Output of a DFT surrogate (not calculations):

Crystal, Symmetry, Functional, Result
Mn3Bi6Se4S8, I41/amd, ML-r2SCAN meta-GGA, effective mass of holes in the a–b plane 1.06 m0
rhombohedral Ba₄MgO₆, R-3c, ML-r²SCAN+U, electron mass parallel to the c-axis 3.2 m0
rhombohedral CaY₈Sc₄In₃, R3m, ML-r2SCAN meta-GGA, localized surface plasmon resonance quality factor −ε1/ε2 at 633 nm 0.16
hexagonal Hg₃In₄As₄Se₃, P6₃, ML-HSE06 hybrid DFT, cell volume per atom 29.5 A^3/atom
Ir4ZnSi3, R3, ML-r2SCAN meta-GGA, "normalized volume derivative of the magnetic moment, (V/M)(dM/dV) 2.33"
triclinic CaY₃Ti₄O₁₂, P1, ML-r2SCAN meta-GGA, estimated Eg^dir 0.48 eV
orthorhombic K₄Au₂BiAs, Amm2, ML-r2SCAN meta-GGA, r²SCAN bandgap excluding SOC 1.23 eV
Gd2Y4In3S6, P4/mbm, ML-r2SCAN meta-GGA, ε2 at 1.25 eV excluding the intraband (Drude) term 11.6
monoclinic NiWMoO₆, Pc, ML-r²SCAN+U shifted to the HSE06 gap, static electronic birefringence 0.139
orthorhombic Ba₂LaGeO₅, Cmc2₁, ML-r²SCAN+rVV10, cell volume per atom 17.8 A^3/atom
orthorhombic C₉H₁₄Cl₃HgBr, Ama2, ML-r²SCAN+SOC, spin splitting ΔCB 0.1 meV
tetragonal Ti₂TaNi₂P₅, P4/mbm, ML-r2SCAN meta-GGA, optical reflectivity R at 450 nm 47.4 %